Estimates for ideal, clean interfaces

Ni$_{3}$Sn$_{4}$(20-1) [C2/m] on Mo(110) [Im-3m] / estimated r²SCAN+rVV10 / work of separation 3.44 J/m²
Ag(111) bonded to Sn-terminated CaSnO$_{3}$(010) / estimated r²SCAN+rVV10 (remark: this method failed a lab check: a work of adhesion's change between two substrates) / work of separation 1.22 J/m²
Al3Sc(111) on Si-ended W5Si3(110) (W5Si3 structure) / estimated r²SCAN+rVV10 (remark: this method has passed no lab check, and failed one on pairs that react) / work of separation 2.39 J/m²
Fe(100) [Im-3m] on Na$_{4}$OI$_{2}$(001) [I4/mmm] / estimated r²SCAN+rVV10 (remark: this method failed a lab check: work of separation) / work of separation 0.36 J/m²